ML-r²SCAN+U predicts that TiVO4 in I-43m has a hole effective mass m_h* of 4.3 m₀.
ML-r²SCAN predicts that Pr3WO6Cl3 in P6_3/m has a static k value of 16.1.
ML-r²SCAN predicts that a neutral Te vacancy in In2TeO6 in P42/mnm (Te-rich) has a ΔE_f of 11.42 eV.
ML-HSE06 predicts that Eu on Ca's site in CaWO4 in I41/a (remark: further charges may be stable) has a (+/0) defect level above the top of the valence band of 2.97 eV.
ML-HSE06 predicts that a (100) slab of CaHfN2 in Pmmn (from the bulk band edges) has an ionization potential of 3.79 eV.
ML-r²SCAN+rVV10 gives Rb3NpPu2Te6 in C2/m a predicted electronic band gap of 0.57 eV.
ML-r²SCAN+rVV10 predicts that UV2O7(SeO3) in P-1 has a hole effective mass m_h* of 4.1 m₀.
ML-r²SCAN+rVV10 gives CsRbBeBr4 in P21/m an effective mass of electrons of 0.36 m₀.
ML-r²SCAN+rVV10 gives Ir(001) deposited on SrO-terminated SrTiO3(001) (remark: this method failed a lab check) an interfacial cleavage energy of 1.24 J m⁻².
ML-r²SCAN predicts that CsF in Fm-3m (remark: without LO-TO splitting) has a highest phonon wavenumber at q = 0 (without LO–TO splitting) of 141 cm⁻¹.
ML-r²SCAN predicts that a (100) slab of Ba2LaRhO6 in C2/m has a surface energy γ of 0.95 J m⁻².
ML-r²SCAN gives amorphous SiO2/HfO2 with an oxide layer of 50% C and 50% Ta (remark: a learned potential made the glass; this method failed a lab check; the HfO2 is largely crystalline) a ΔV_th of -0.405 V.